Approximate values from a learned model for materials that may not exist (not simulated directly):

According to ML-r2SCAN+rVV10, trigonal Tl8Re4I21Br3 (P-3m1, no. 164) (remark: without LO-TO splitting) has a top zone-centre optical mode of 212 1/cm.